ML estimates for known or invented materials (not simulated directly).

We ran ML-r²SCAN+rVV10 on X1 oxyorthosilicate-structured La2SiO5(100) with a Sr(111) overlayer (remark: this method failed a lab check) and found that its work of separation is 0.91 J/m². We ran ML-HSE on Bi2Mn2RbSe9Te [I-4m2] and found that its predicted band gap is 0.00 eV. When Cs2F6Zr [P-3m1] is calculated with ML-r²SCAN, the electron effective mass is 11.2 electron masses. When NiO8SrTe2 [R-3] is calculated with ML-r²SCAN+U, the electron effective mass is 0.44 electron masses. When the ZnTe/GaP1−xSbx (x = 0.6875) heterojunction, pseudomorphic on InAs(110) is calculated with ML-HSE06 with spin–orbit coupling (remark: this method failed a lab check), the hole barrier from the first layer into the second is -0.65 eV. When a neutral vacant Sc site (VSc) in Al16Au2ScSi3 [I-4] (scandium chemical potential at its upper limit) is calculated with ML-DFT-LDA, the formation energy is 2.53 eV. When UCl3·7H2O [P-1] is calculated with ML-r²SCAN+rVV10, the electron effective mass is 0.82 electron masses. We ran ML-r²SCAN with HSE06 band edges on Ta2Si on a Cd2SeTe(110) substrate (remark: this method failed a lab check) and found that its electron barrier is -0.29 eV.